Within ML-r2SCAN, of the electrons alone, at long wavelengths, As1 Bi1 Te3 (#12) is found to have a refraction index of 5.31. Within ML-HSE, CaFe2O4-type BaDy₂O₄ is found to have a refraction index of 1.96. Within ML-HSE, Sr2SnO3 (Immm) is found to have a refraction index of 2.22. Na4 S4 Zr1 (#62) was studied in ML-HSE, where its refraction index equals 1.86.